# Estimates from a network trained on simulations (not calculations)

When Rb6S12Sc9Se8 (space group P-3) is calculated with ML-DFT-r2SCAN, the magnetic moment per atom is 0.00 μB per atom.
We ran ML-DFT-r2SCAN on CaIrO4 (space group P2/c) and found that its splitting between the top valence band and the next same-spin band is 0.01 eV.
We ran ML-r²SCAN+SOC on O11Ra3Sc2Zn5 (space group F-43m) and found that its magnitude of the conduction-band spin splitting is 0 meV.
We ran ML-r²SCAN+rVV10 on Se5SnY5 (space group C2/m) and found that its unscreened Drude plasma frequency ħω_p is 2.8 eV.
We ran ML-DFT-r2SCAN on Ag4Ba2MgZn3 (space group P-4m2) and found that its average speed of sound is 1.5 km s⁻¹.
When Ag3Cu24GaSn4 (space group Cm) is calculated with ML-DFT-r2SCAN, the interconnect figure of merit ρλ is 13 ×10⁻¹⁶ Ω m².
When CoO4Ta (space group C2221) is calculated with ML-r²SCAN+U, the frequency of the uppermost LO branch as q → 0 is 861 1/cm.
We ran ML-DFT-r2SCAN on AsCa2LaO (space group P4/mmm) and found that its maximum plasma frequency is 4.3 eV.
When NbRb3Se4 (space group I-43m) is calculated with ML-r²SCAN+rVV10 shifted to the HSE06 gap, the long-wavelength refractive index is 2.2.
We ran ML-DFT-r2SCAN on AsMgP (space group I212121) and found that its predicted a_V (lowest direct gap) is 0.0 eV.
We ran ML-r²SCAN+U on Ca7Mo8O32Zn (space group P1) and found that its maximum phonon frequency is 961 1/cm.
We ran ML-DFT-r2SCAN on B12H12Rb2 (space group P-4m2) and found that its index of refraction is 1.60.